Estimates for ideal, clean interfaces

estimated r2SCAN+rVV10 gives PdCu3(100) [Pm-3m] deposited on Nb3Al2C(100) [P4_132] a work of separation of 3.8 J/m².
estimated r2SCAN+rVV10 predicts that CsCl(110) [Pm-3m] deposited on BAs(110) [F-43m] has a work of separation of 0.3 J/m².
estimated r2SCAN+rVV10 gives Tm(10-11) [P6_3/mmc] deposited on ThNiSn(110) [F-43m] (remark: this method failed a lab check: work of separation) a work of separation of 2.4 J/m².
estimated r2SCAN+rVV10 predicts that Ga(010) on NbC(110) (rock salt structure) (remark: this method has passed no lab check, and failed one on pairs that react) has a work of separation of 2.8 J/m².
estimated r2SCAN+rVV10 gives LaAlO3(01-12) [R-3c] deposited on Cu2ZnGeS4(001) [I-42m] a work of separation of 1.2 J/m².
estimated r2SCAN+rVV10 predicts that BaNb4O6(100) [P4/mmm] deposited on C(0001) [P6_3/mmc] has a work of separation of 0.9 J/m².
estimated r2SCAN+rVV10 gives Ti2InN(10-10) [P6_3/mmc] deposited on Pt(100) [Fm-3m] a work of separation of 3.4 J/m².
estimated r2SCAN+rVV10 gives SrCaGe(100) [Pnma] deposited on MgBr2(0001) [P-3m1] a work of separation of 0.3 J/m².
estimated r2SCAN+rVV10 predicts that Ce(001) deposited on LaAlO3(10−10) (remark: this method failed a lab check: a work of adhesion's change between two substrates) has a work of separation of 1.5 J/m².
estimated r2SCAN+rVV10 gives Pb(111) deposited on TaN-terminated ε-TaN-type TaN(0001) (remark: this method has passed no lab check, and failed one on pairs that react) a work of separation of 1.1 J/m².
estimated r2SCAN+rVV10 predicts that Nb3Au(110) [Pm-3n] deposited on Cu2SnTe3(010) [Imm2] has a work of separation of 2.7 J/m².
estimated r2SCAN+rVV10 predicts that FePt(001) [P4/mmm] deposited on Cu3Au(100) [Pm-3m] has a work of separation of 4.6 J/m².
estimated r2SCAN+rVV10 predicts that FeP2(001) [Pnnm] deposited on SnNb2O6(100) [C2/c] has a work of separation of 1.2 J/m².
estimated r2SCAN+rVV10 gives Pd(110) [Fm-3m] deposited on BaCu4S3(010) [Cmcm] (remark: this method failed a lab check: work of separation) a work of separation of 1.9 J/m².